Surrogate-model predictions

Within ML-estimated HSE06, interstitial H next to interstitial K in rutile TiO2 is found to have a stabilization energy of the pair in H_i(0) + K_i(+1) → H_i–K_i(+1) of -0.04 eV.
La on Al's site next to Ni on Al's site in θ-Al2O3 was studied in ML-HSE06 (remark: shallow levels aren't counted), where its 0/-1 ionization level above the VBM equals 1.87 eV.
Within ML-estimated HSE06, the nearest-neighbour pair of a vacancy left by a missing Ge atom and the V_Ge defect in rutile GeO2 is found to have a binding energy (positive if they attract) (Fermi level at the conduction band's bottom) of -4.33 eV.
Within estimated HSE06, a La atom occupying a C site next to Sn replacing a C atom in C [Fd-3m] (remark: shallow levels aren't counted) is found to have a +1/0 ionization level above the VBM of 3.46 eV.
The -2 state of interstitial S in garnet Y3Al5O12 was studied in ML-predicted r2SCAN, where its hopping barrier for long-range diffusion equals 1.15 eV.
Within ML-HSE06, the In_Zr-Mg_Hf pair in HfZrO4 [Pc] (an ordered alloy) is found to have an energy released by the reaction In_Zr(0) + Mg_Hf(+1) → In_Zr–Mg_Hf(+1) of 0.9 eV.
Within ML-predicted HSE06, Te on S's site next to interstitial Cr in bulk 2H-MoS2 is found to have an energy lowering upon pairing, Te_S(0) + Cr_i(+1) → Te_S–Cr_i(+1) of 0.01 eV.
The P_Ge–V_Ge complex, q = +1 in Ge [Fd-3m] (diamond-cubic) was studied in ML-HSE06, where its hopping barrier for long-range diffusion equals 1.47 eV.
Within estimated HSE06, Sr on the In sublattice and one Ga atom in place of a host P atom side by side in zinc-blende InP [F-43m] (remark: shallow levels aren't counted) is found to have a -1/-2 thermodynamic level (from VBM) of 1.25 eV.
Within surrogate HSE06, a complex of substitutional Zn on the Al site and a single Zn atom replacing Al at nearest-neighbour separation in rhombohedral LaAlO3 [R-3c] is found to have a charge-conserving binding energy for Zn_Al(0) + Zn_Al(+1) → Zn_Al–Zn_Al(+1) of 0.48 eV.
The La_Hf-Cr_i complex in monoclinic HfO2 [P21/c] was studied in ML-estimated HSE06, where its defect-pair binding energy for La_Hf(-1) + Cr_i(0) → La_Hf–Cr_i(-1) equals 0.34 eV.
Ti on Ga's site next to a vacancy of As in zinc-blende GaAs was studied in estimated HSE06, where its charge-conserving binding energy for Ti_Ga(0) + v_As(-1) → Ti_Ga–v_As(-1) equals 0.76 eV.
Within estimated HSE06, the nearest-neighbour configuration of substitutional Zr on the C site and C occupying one Si site in 4H-SiC (remark: shallow levels aren't counted) is found to have a transition level above valence band (+3/+2) of 0.07 eV.
Within ML-predicted HSE06, one F atom in an interstitial position with the Re_Zr substitutional defect as its nearest neighbour in monoclinic ZrO2 is found to have an association energy for Re_Zr(-2) + F_i(-1) → Re_Zr–F_i(-3) of -0.22 eV.
Within ML-HSE06, Bi on interstitial sites with charge +5 in ZnO (wurtzite) is found to have a migration energy of 1.84 eV.
A nearest-neighbor pair of a nitrogen atom at an interstitial site and tantalum on the yttrium site in cubic Y2O3 was studied in surrogate HSE06 (remark: shallow levels aren't counted), where its transition level above valence band (+5/+4) equals 0.29 eV.